# Predictions of a model fitted to DFT (not simulated directly)

- SnGeTe2 [P21/c]: ML-r2SCAN+rVV10 effective mass of a hole (m*h) 0.31 mₑ